Compound; Symmetry; Method; r2SCAN-calculated ε_inf
Ba5OS4; R-3m, #166; ML-r2SCAN; 4.41